Calculated results with some random noise added

{"compound": "h-BN", "system": "C–vacancy complex (C_N–V_B)", "method": "approximate HSE", "remark": "C_N–v_B can rearrange into a lower defect", "transition level below conduction band (-1/-2) [eV]": 1.99}